Output of a DFT surrogate for real and hypothetical materials.

Q: What does ML-r²SCAN on a learned potential's paths give for H_i migration in Sn3Ti5CeRaH9 (Pnma) (path: the easiest)?
A: The migration barrier is 0.53 eV.